Surrogate-model predictions

P63/mmc Hf(10-10) on I4/mcm RbN3(101) | ML-predicted r²SCAN+rVV10 (remark: this method failed a lab check: work of separation) | ideal work of separation (W$_{sep}$): 1.72 J/m^2
trigonal GeO$_2$ (10$\bar{1}$1)/HfS$_3$ (001) interface | ML-predicted r²SCAN+rVV10 | ideal work of separation (W$_{sep}$): 0.29 J/m^2
Hf$_2$Te (001)/YCu$_5$ (10$\bar{1}$0) interface | ML-predicted r²SCAN+rVV10 | ideal work of separation (W$_{sep}$): 1.61 J/m^2
Ta$_3$Al$_2$C (100)/Nb$_5$N$_6$ (10$\bar{1}$0) interface | ML-predicted r²SCAN+rVV10 | ideal work of separation (W$_{sep}$): 3.9 J/m^2